a film of copper germanide (001) on titanium dioxide (100) (P42/mnm), coincidence cell 3 was studied in ML-r²SCAN+rVV10 with HSE06 band edges (remark: this method failed a lab check), where its n-SBH equals 0.44 eV.

a film of tetragonal yttrium disilicide (001) on TiPtGe (110) was studied in ML-r²SCAN+rVV10 with HSE06 band edges (remark: this method failed a lab check), where its n-SBH equals 0.86 eV.